Rough figures, taken from calculations and perturbed at random

crystal & symmetry & system & method & remark & result \\
\hline
w-AlN & - & nearest-neighbour pair of the Be-on-Al substitution and the N monovacancy & approximate HSE06 & - & binding energy (positive if they attract) (Be_Al(-1) + v_N(+1) → Be_Al–v_N(0)) 2.06 eV \\
zinc-blende GaAs & - & Y_Ga–V_Ga complex with charge -3 & approximate HSE06 & - & energy barrier for diffusion (excluding formation) (in all three dimensions) 1.78 eV \\
Ge & Fd-3m & S migration by the interstitial mechanism, diamond-cubic, charge 0 & approximate r2SCAN & - & activation energy for migration (in all three dimensions) 1.26 eV \\
wurtzite GaN & - & single Si atom replacing Ga and the Zn-on-Ga substitution side by side & approximate HSE06 & - & neutral binding energy 3.1 eV \\
quartz-type GeO2 & - & F on O's site next to Y on Ge's site & approximate HSE06 & Y_Ge can rearrange into a lower defect & binding energy (positive if they attract) (F_O(-1) + Y_Ge(-1) → F_O–Y_Ge(-2)) 0.3 eV \\
beta-Ga2O3 & C2/m & single Zn atom replacing Ga directly beside a vacant Ga site & approximate HSE06 & Zn_Ga–v_Ga can rearrange into a lower defect; v_Ga(+1) can rearrange into a lower defect; the host may rearrange around v_Ga(+1); v_Ga can rearrange into a lower defect & energy released by the reaction Zn_Ga(-1) + v_Ga(+1) → Zn_Ga–v_Ga(0) 0.05 eV \\
monoclinic ZrO2 & - & C substituting for O as a nearest neighbour of C substituting for O & approximate HSE06 & a level of C_O–C_O may be missing & 0/-2 charge-state transition energy above the VBM 4.64 eV \\
α-quartz SiO2 & P3221 & V_Si defect and an interstitial H atom side by side & approximate HSE06 & v_Si–H_i(-3) may not be converged & (-2/-3) level measured from the valence band maximum 4.47 eV \\
GaSb & F-43m & -3 state of the B_Ga-V_Ga pair, zinc-blende & approximate r2SCAN & - & energy barrier for diffusion (excluding formation) (in all three dimensions) 2.52 eV \\
4H-SiC & - & one B atom in place of a host C atom in the first coordination shell of a single F interstitial & approximate HSE06 & - & thermodynamic 0/-2 level above the valence band 1.54 eV \\
rhombohedral LaAlO3 & - & mobile interstitial Br in charge state +1 & approximate HSE06 & - & activation energy for migration (in all three dimensions) 2 eV \\
monoclinic HfO2 & - & 1NN complex of La occupying one Hf site with In occupying one Hf site & approximate HSE06 & the host may rearrange around In_Hf–La_Hf(+2); the host may rearrange around In_Hf–La_Hf(+1); a lower state of In_Hf–La_Hf(+1) may be missing & thermodynamic +2/+1 level above the valence band 0.06 eV \\
orthorhombic Si2N2O & - & interstitial K in charge state +1 & approximate r2SCAN & - & rate-limiting migration barrier (along [0 0 1]) 1 eV \\
2H-WSe2 & P63/mmc & O on Se's site next to P on Se's site & approximate HSE06 & at or just beyond a band edge in HSE06 & transition level for +1/0 relative to the VBM 0.06 eV \\
silicon & - & carbon at a silicon site next to a Cu_i interstitial & approximate HSE06 & C_Si–Cu_i(0) is lower with its parts further apart & binding energy (positive if they attract) (between neutral defects) 0.36 eV \\
Y3Al5O12 & - & +2 state of Ta on interstitial sites, garnet, unpaired electrons: 1 & approximate HSE06 & By the program's test, r2SCAN's top is a crossing of two electronic states, and not a smooth saddle & diffusion barrier (in all three dimensions) 1.74 eV \\